1. V6WFe5 in Immm: ML-r²SCAN, quasi-harmonic to first order mean linear thermal expansion at 300 K by r2SCAN 9 10⁻⁶/K
2. MgCuAu₂ in No. 123: ML-DFT (r2SCAN) bulk modulus 123 GPa
3. Pa3̄ ZnSe₂(100)/P6₃/mmc MoS₂(0001) heterointerface: ML-r²SCAN+rVV10 with HSE06 band edges valence offset (film less substrate) 0.3 eV
4. ScMnNi2C in P4/mmm: ML-DFT (r2SCAN) plasma frequency 2.3 eV
5. Nb₂VFe₅B₂ in No. 127: ML-DFT (PBEsol) resistivity at 300 K 39 μΩ cm
6. Sr2Y9Sc3Al16Zn3In3 in P4/mmm: ML-DFT (r2SCAN) bulk modulus 67 GPa
7. ZnSbTeSe glass (atomic ratio Zn:Sb:Te:Se = 42:20:18:20): ML-r²SCAN+rVV10 (remark: a learned potential made the glass) Young's modulus 39 GPa
8. Sr8Ca4Sb6O27 in Cmmm: ML-DFT (r2SCAN) electron effective mass 0.4 m_e